# Approximate values from a learned model for real and hypothetical materials

| crystal | method | remark | result |
|---|---|---|---|
| interface of Al0.875Ga0.125P0.8125Sb0.1875 with AlP grown on GaAs(001) | ML-HSE06+SOC | this method failed a lab check | valence band discontinuity ΔE_v (positive if higher in Al0.875Ga0.125P0.8125Sb0.1875) 0.51 eV |
| In0.125Al0.375Ga0.5As0.625P0.375/AlAs0.875P0.125 on AlAs(001) | ML-HSE06+SOC | this method failed a lab check | valence band discontinuity ΔE_v (positive if higher in In0.125Al0.375Ga0.5As0.625P0.375) 0.28 eV |
| interface of CdTe with InAlSb (In fraction 0.9375) grown on CdTe(001) | ML-HSE06+SOC | this method failed a lab check | valence band discontinuity ΔE_v (positive if higher in CdTe) -0.66 eV |
| interface of In0.4375Ga0.5625As0.9375Sb0.0625 with Al0.25Ga0.75As0.8125Sb0.1875 grown on GaAs(001) | ML-HSE06+SOC | this method failed a lab check | valence band discontinuity ΔE_v (positive if higher in In0.4375Ga0.5625As0.9375Sb0.0625) 0.11 eV |
| interface of ZnCdSe (Zn fraction 0.5) with AlAsSb (Sb fraction 0.125) grown on InP(001) | ML-HSE06+SOC | this method failed a lab check | valence band discontinuity ΔE_v (positive if higher in Zn0.5Cd0.5Se) -0.72 eV |
| interface of In0.75Al0.25As0.625Sb0.375 with GaAsSb (Sb fraction 0.9375) grown on GaSb(001) | ML-HSE06+SOC | this method failed a lab check | valence band discontinuity ΔE_v (positive if higher in In0.75Al0.25As0.625Sb0.375) -0.35 eV |
| interface of InAlAs (In fraction 0.6875) with In0.25Al0.0625Ga0.6875Sb grown on InP(001) | ML-HSE06+SOC | this method failed a lab check | valence band discontinuity ΔE_v (positive if higher in In0.6875Al0.3125As) -1.05 eV |
| Al0.0625Ga0.9375As/AlAs0.8125Sb0.1875 on GaAs(001) | ML-HSE06+SOC | this method failed a lab check | valence band discontinuity ΔE_v (positive if higher in Al0.0625Ga0.9375As) 0.15 eV |
| interface of ZnCdS (Zn fraction 0.5) with HgMgS (Hg fraction 0.3125) grown on Si(110) | ML-HSE06+SOC | this method failed a lab check | valence band discontinuity ΔE_v (positive if higher in Zn0.5Cd0.5S) 0.14 eV |
| Hg0.125Zn0.875S0.5625Te0.4375/GaAs0.3125Sb0.6875 on InP(001) | ML-HSE06+SOC | this method failed a lab check | valence band discontinuity ΔE_v (positive if higher in Hg0.125Zn0.875S0.5625Te0.4375) -0.97 eV |
| interface of InGaAs (In fraction 0.9375) with InAlP (In fraction 0.625) grown on In0.75Al0.25P(110) | ML-HSE06+SOC | this method failed a lab check | valence band discontinuity ΔE_v (positive if higher in In0.9375Ga0.0625As) 0.90 eV |
| GaAs/Al0.6875Ga0.3125As0.5625P0.4375 on Al0.375Ga0.625As(001) | ML-HSE06+SOC | this method failed a lab check | valence band discontinuity ΔE_v (positive if higher in GaAs) 0.54 eV |